Estimates from a network trained on simulations for possibly hypothetical materials (not first-principles results)

We ran ML-r2SCAN+rVV10 with HSE06 band edges on the ML HfS2/Cu3Au(111) interface (remark: this method failed a lab check) and found that its electron barrier is 0.3 eV.

We ran ML-r2SCAN+rVV10 with HSE06 band edges on the ML GaTe/TaSe2 interface (remark: this method failed a lab check) and found that its electron barrier is 1.7 eV.